Surrogate-model predictions

* tetragonal Ti5Se4(100)/cubic Rb2Se(110) stack: surrogate r2SCAN+rVV10 (remark: this method failed a lab check: work of separation) ideal work of separation 0.6 J m⁻²
* orthorhombic MgGeN2(010)/monoclinic ScAl3N4(010) [wurtzite (11-20)] stack: surrogate r2SCAN+rVV10 ideal work of separation 4.3 J m⁻²